junction between β-(In0.25Ga0.75)2O3 and β-Ga2O3, coherently strained to (001)-oriented β-Al0.25In0.5Ga1.25O3
functional: an ML model of a dielectric-dependent hybrid + spin-orbit coupling
remark: this method failed a lab check
VBO (β-In0.5Ga1.5O3 − β-Ga2O3): 0.0 eV

hexagonal Ag2CsMn3O11W [P-6m2]
functional: ML-DFT-PBEsol
compression modulus: 83 GPa

Pd(111) on top of Nb-terminated Nb2AlC(0001)
functional: ML-r²SCAN+rVV10
remark: this method failed a lab check
separation work: 5.5 J m⁻²

amorphous Si0.9Dy0.1O1.95 on Ge
functional: ML-r²SCAN with hybrid band edges
remark: a learned potential made the glass; this method failed a lab check; 4f levels left out
CBO (Si0.9Dy0.1O1.95 − Ge): 4.2 eV

melt-quenched amorphous Ta–Zn–Al–O (24.9 at.% Ta, 3.7 at.% Zn, 2.2 at.% Al and 69.2 at.% O)
functional: ML-r²SCAN+rVV10
remark: a learned potential made the glass
Young's modulus (Y): 94 GPa

orthorhombic Ca2SnO4(111)/rhombohedral Al2O3(0001) interface
functional: ML-r²SCAN+rVV10 with HSE06 band edges
VBO (Ca2SnO4 − Al2O3): 0.6 eV

(101)-oriented monoclinic O5Ta2 surface [C2], from the bulk band edges
functional: ML-DFT-HSE06
ionization potential (IP): 8.4 eV

tetragonal BaSn2Zn2 [P4/nmm]
functional: ML-DFT-r2SCAN
average linear thermal expansion coefficient at 300 K: 18 ppm/K

Pt(111) on top of rock salt-type TaN(001)
functional: ML-r²SCAN+rVV10
remark: this method failed a lab check
separation work: 4.2 J m⁻²

rhombohedral B6NpO12 [R-3]
functional: ML-DFT-r2SCAN
electron effective mass m*: 22 m_0

largely disordered CuTi/amorphous HfO2
functional: ML-DFT-r2SCAN
remark: a learned potential made the glass; this method failed a lab check
EWF: 3.7 eV

monoclinic Li2Nb4O11 [C2/m]
functional: ML-r²SCAN+rVV10
effective mass of a hole (m*h): 5 m_0